Estimates for ideal, clean interfaces

With ML-predicted r2SCAN+rVV10, we obtain for rhombohedral CuAlO2(01-12) with a cubic LaZn(100) overlayer (remark: this method failed a lab check: work of separation) a work of separation of 1.32 J m⁻².